Within ML-r²SCAN+rVV10, Co30H20Cd3N14Se12 (space group P-1) is found to have a predicted band gap of 0.0 eV. a-Ge–In–O–N (32.9 at.% Ge, 5.4 at.% In, 37.7 at.% O and 24.1 at.% N) was studied in ML-r²SCAN with HSE06's shift (remark: a learned potential made the glass; this method failed a lab check), where its predicted Tauc gap equals 3.1 eV. Within ML-r²SCAN with HSE06 band edges, Mg vacancy in CaMgSbF (space group P4/nmm) (in the growth that favours it most) (remark: further charges may be stable) is found to have a formation energy with Fermi level in mid gap of 0.6 eV. bilayer Bi2SbSe2 was studied in ML-r²SCAN+rVV10 (remark: this method failed a lab check), where its work of separation equals 0.35 J/m².